Machine-learning estimates, not calculations

Compound, Symmetry, System, Method, Result
germanium, -, interstitial Co next to interstitial N, ML-HSE06, binding energy (positive if they attract) (between neutral defects) 1.3 eV
polar orthorhombic HfO2, -, 1NN complex of a vacancy left by a missing O atom with the In_Hf substitutional defect, ML-HSE06, complex binding energy with E_F at the conduction band's bottom 0.93 eV
anatase TiO2, -, Cu_i-Fe_i complex, ML-HSE06, fixed-charge binding energy (q = +1) 0.06 eV
β-Ga2O3, C2/m, nearest-neighbor pair of a gallium atom at an interstitial site and an arsenic atom occupying a gallium site, ML-HSE06, fixed-charge binding energy for As_Ga(+2) + Ga_i(+3) → As_Ga–Ga_i(+5) -1.82 eV
diamond, -, nearest-neighbor pair of a H atom at an interstitial site and a Ca_C substitution, surrogate HSE06, binding energy of the neutral pair 3.67 eV
wurtzite AlN, -, O-on-N substitution and the B-on-Al substitution side by side, surrogate HSE06, "complex binding energy, B_Al(0) + O_N(-1) → B_Al–O_N(-1) 0.9 eV"
ZB GaAs, -, nearest-neighbour configuration of substitutional Hf on the Ga site and In on the Ga sublattice, ML-estimated HSE06, binding energy of the complex formed via Hf_Ga(+1) + In_Ga(0) → Hf_Ga–In_Ga(+1) 0.01 eV
tetragonal SrTiO3, I4/mcm, substitutional F on the O site and a single Fe atom replacing Ti on neighbouring sites, ML-estimated HSE06, fixed-charge binding energy (q = 0) 0.03 eV
quartz-type GeO2, -, boron in place of one germanium atom paired with molybdenum in place of one germanium atom, ML-HSE06, binding energy (positive if they attract) (B_Ge(-1) + Mo_Ge(+2) → B_Ge–Mo_Ge(+1)) 1.84 eV
zinc-blende GaP, -, single Ga vacancy paired with one C atom in place of a host Ga atom at nearest-neighbour distance, ML-HSE06, neutral-state association energy 2.1 eV
α-quartz SiO2, -, As on O's site next to interstitial Cu, estimated HSE06, neutral complex dissociation energy 4.62 eV
silicon, -, "extra, interstitial manganese atom next to an oxygen atom at an interstitial site", ML-predicted HSE06, binding energy (positive if they attract) (Mn_i(+1) + O_i(0) → Mn_i–O_i(+1)) 0.83 eV